Output of a DFT surrogate

We ran ML-r2SCAN+rVV10 on H31B27C23N19 glass (2.307 g/cm3) (remark: a learned potential made the glass) and found that its formation energy is -0.2 eV/atom. We ran ML-r2SCAN+rVV10 on Si61N19O8H12 glass (at.%, 2.627 g/cm3) (remark: a learned potential made the glass) and found that its formation energy is -0.5 eV/atom. We ran ML-r2SCAN+rVV10 on Al0.44La0.26Y0.16Zr0.14O0.769N0.534 glass (remark: a learned potential made the glass) and found that its formation energy is -2.7 eV/atom. When (In2O3)0.587(ZnO)0.27(SiO2)0.143 glass is calculated with ML-r2SCAN+rVV10 (remark: a learned potential made the glass), the formation energy is -1.9 eV/atom. When Si0.89Zr0.11O0.301N1.133 glass is calculated with ML-r2SCAN+rVV10 (remark: a learned potential made the glass), the formation energy is -1.5 eV/atom. When B5O95 glass (at.%, 3.098 g/cm3) is calculated with ML-r2SCAN+rVV10 (remark: a learned potential made the glass), the formation energy is -0.3 eV/atom. When Si0.59Ba0.24Nb0.17O1.532N0.209 glass is calculated with ML-r2SCAN+rVV10 (remark: a learned potential made the glass), the formation energy is -2.8 eV/atom. We ran ML-r2SCAN+rVV10 on (ZrO2)0.557(La2O3)0.136(HfO2)0.25(SiO2)0.057 glass (remark: a learned potential made the glass) and found that its formation energy is -3.7 eV/atom. We ran ML-r2SCAN+rVV10 on amorphous Ge21Se72Te7 (remark: a learned potential made the glass) and found that its formation energy is -0.1 eV/atom. When Ge0.67B0.33O1.649N0.124 glass is calculated with ML-r2SCAN+rVV10 (remark: a learned potential made the glass), the formation energy is -1.8 eV/atom. When (HfO2)0.597(Y2O3)0.162(Nb2O5)0.136(ZrO2)0.104 glass is calculated with ML-r2SCAN+rVV10 (remark: a learned potential made the glass), the formation energy is -3.6 eV/atom. When (SnO2)0.56(TeO2)0.38(SiO2)0.06 glass is calculated with ML-r2SCAN+rVV10 (remark: a learned potential made the glass), the formation energy is -1.6 eV/atom. We ran ML-r2SCAN+rVV10 on B57C43 glass (at.%, 2.380 g/cm3) (remark: a learned potential made the glass) and found that its formation energy is 0.4 eV/atom. We ran ML-DFT-r2SCAN on amorphous Ni42W27N19Si12 (remark: a learned potential made the glass) and found that its formation energy is -0.1 eV/atom. We ran ML-r2SCAN+rVV10 on amorphous Si47B32K21 oxide (remark: a learned potential made the glass) and found that its formation energy is -2.7 eV/atom. We ran ML-r2SCAN+rVV10 on amorphous Hf95Al5 oxynitride with 31% N (remark: a learned potential made the glass) and found that its formation energy is -3.1 eV/atom. When amorphous Sb21Ge13S66 is calculated with ML-r2SCAN+rVV10 (remark: a learned potential made the glass), the formation energy is -0.2 eV/atom. We ran ML-r2SCAN+rVV10 on Ge42Te27Se31 glass (at.%) (remark: a learned potential made the glass) and found that its formation energy is -0.1 eV/atom. We ran ML-r2SCAN+rVV10 on (HfO2)0.649(Al2O3)0.299(CaO)0.052 glass (remark: a learned potential made the glass) and found that its formation energy is -3.5 eV/atom. When amorphous La56Sn34Sb10 oxide is calculated with ML-r2SCAN+rVV10 (remark: a learned potential made the glass), the formation energy is -2.8 eV/atom. We ran ML-r2SCAN+rVV10 on Ag4Ge10Se69S17 glass (at.%) (remark: a learned potential made the glass) and found that its formation energy is 0.0 eV/atom. We ran ML-r2SCAN+rVV10 on amorphous Hf49Ti37Zr14 oxide (remark: a learned potential made the glass) and found that its formation energy is -3.6 eV/atom. We ran ML-r2SCAN+rVV10 on Ge36Sb21Te28S15 glass (at.%) (remark: a learned potential made the glass) and found that its formation energy is 0.0 eV/atom. We ran ML-r2SCAN+rVV10 on amorphous Ni89B11 oxide (remark: a learned potential made the glass) and found that its formation energy is -1.5 eV/atom.